Estimates for ideal, clean interfaces

formula; method; remark; work of separation [J/m²]
rhombohedral ScAlCO(01-12) on orthorhombic ZnGeN2(100); ML-r²SCAN+rVV10; -; 1.59
monoclinic NbSe3(10-1) on monoclinic As2Te3(100); ML-r²SCAN+rVV10; this method failed a lab check: work of separation; 0.2
γ-Ni(111) on body-centered cubic Na(110); ML-r²SCAN+rVV10; -; 1.54
bcc Cs(100) on rhombohedral Ti5Al2C3(0001); ML-r²SCAN+rVV10; -; 0.66
cubic LaNi2(111) on orthorhombic Al4CO4(110); ML-r²SCAN+rVV10; this method failed a lab check: work of separation; 2.05
rhombohedral KTbS2(10-11) on tetragonal KrF2(101); ML-r²SCAN+rVV10; -; 0.55
hexagonal Zr5Ge3(10-10) on tetragonal XeF2(101); ML-r²SCAN+rVV10; this method failed a lab check: work of separation; 5.59
cubic ZnS(100) on trigonal AgScSe2(10-14); ML-r²SCAN+rVV10; -; 0.9
orthorhombic HfSi2(010) on cubic ScPt3(100); ML-r²SCAN+rVV10; -; 4.55
B32 LiGa(111) on hexagonal TaB2(10-12); ML-r²SCAN+rVV10; -; 2.28
I4/m Nb5Se4(110) on P4/nmm ZrSiSe(001); ML-r²SCAN+rVV10; -; 0.67
orthorhombic ZrGe2(010) on tetragonal Ta2B(001); ML-r²SCAN+rVV10; -; 4.73
rutile-type IrO2(110) on cubic CoGa(111); ML-r²SCAN+rVV10; -; 3.03
CuZn(110)/CrB-structured YSi(111); ML-r²SCAN+rVV10; this method has passed no lab check, and failed one on pairs that react; 2.11
cubic V3Si(100) on rhombohedral MgCO3(10-14); ML-r²SCAN+rVV10; this method failed a lab check: work of separation; 0.98
hcp Er(10-11) on body-centered cubic Nb(110); ML-r²SCAN+rVV10; -; 3.1
tetragonal Zr3Te(110) on hexagonal YB2(11-20); ML-r²SCAN+rVV10; -; 3.37
orthorhombic antiperovskite Ba3GeO(010) on pyroxene-type BiGaO3(001); ML-r²SCAN+rVV10; -; 1.1
cubic Rb2S(110) on α-Li3N(10-10); ML-r²SCAN+rVV10; -; 0.44
tetragonal Hf3Te2(001) on fcc Cu(111); ML-r²SCAN+rVV10; -; 0.95
MAX-phase Ti2GaN(0001) on M-NdNbO4(22-1); ML-r²SCAN+rVV10; this method failed a lab check: work of separation; 2.65
Nb(110)/cubic perovskite-structured KMgF3(110); ML-r²SCAN+rVV10; this method failed a lab check: a work of adhesion's change between two substrates; 0.74
R-3m As(0001) on C2/c BiO2(111); ML-r²SCAN+rVV10; this method failed a lab check: work of separation; 1.56
P42/mnm SnO2(100) on R-3m KPrTe2(10-14); ML-r²SCAN+rVV10; -; 0.96
I-42d ZnSiAs2(100) on P4mm BaTiO3(100); ML-r²SCAN+rVV10; -; 0.4
rhombohedral Y2C(0001) on cubic SrPd2(111); ML-r²SCAN+rVV10; -; 1.83
L12 PaIr3(110) on orthorhombic Sr3GeO(100); ML-r²SCAN+rVV10; this method failed a lab check: work of separation; 2.42
Pm-3m VRh3(111) on Pm-3m NdZn(111); ML-r²SCAN+rVV10; -; 3.46
tetragonal Pt3Ge(112) on orthorhombic CsPbBr3(010); ML-r²SCAN+rVV10; this method failed a lab check: work of separation; 0.78
cubic LaPd3(110) on monoclinic Co2Al9(001); ML-r²SCAN+rVV10; -; 3.64
cubic Ar(111) on orthorhombic LiC(101); ML-r²SCAN+rVV10; -; 0.14
cubic SiC2N4(110) on tetragonal MnF2(100); ML-r²SCAN+rVV10; -; 0.47